Machine-learning estimates for materials that may not exist (not first-principles results)

## Nb3CS4 (space group I41/amd, #141)
ML-PBEsol with spin–orbit coupling results
phonon-limited resistivity at 300 K: 115 μΩ cm

## Zr6P2N (space group C2/m)
ML-r2SCAN meta-GGA results
bulk modulus: 149 GPa

## AgNiCoO4 (space group P21)
ML-r2SCAN meta-GGA results
predicted band gap: 0.53 eV

## CaPdAu2Ga2 (space group P-3m1, #164)
ML-r2SCAN meta-GGA results
bulk modulus: 87 GPa

## Ra3Sc2UO9 (space group P21/m, #11)
ML-r2SCAN meta-GGA results
remark: without LO-TO splitting
top optical phonon: 762 cm-1

## AlN/InN on GaN(10−10)
ML-HSE06 with spin–orbit coupling results
remark: this method failed a lab check
hole barrier from the first layer into the second: -1.29 eV

## ordered Cd0.5Zn0.5S (space group P-4m2, #115), N replacing S (NS)
ML-HSE06 hybrid DFT results
remark: further charges may be stable
transition level above valence band (0/-1): 0.58 eV

## PdTe2(0001) (P-3m1) deposited on TiSi2(001) (Fddd)
ML-r²SCAN+rVV10 results
remark: this method failed a lab check
work of separation: 1.50 J/m²

## SrGeO3/LaSc0.75In0.25O3 on K0.5Ag0.5Ta0.75Sb0.25O3(001)
an ML model of a dielectric-dependent hybrid with spin–orbit coupling results
remark: this method failed a lab check
electron barrier from the first layer into the second: 3.95 eV

## Ba2CdCo2As2O2 (space group I4/mmm, #139)
ML-r2SCAN meta-GGA results
mean linear thermal expansion at 300 K: 14.9 ppm/K

## amorphous Si76Mg24 oxynitride with 30% N
ML-r²SCAN+rVV10 results
remark: a learned potential made the glass
formation energy: -2.35 eV/atom

## Cu2Au5In (space group Fmmm)
ML-r2SCAN meta-GGA results
energy of formation: -0.07 eV/atom